LaAl6Ge4 [P-6m2] by ML-r²SCAN => solar absorptance αs (opaque) 33.2 %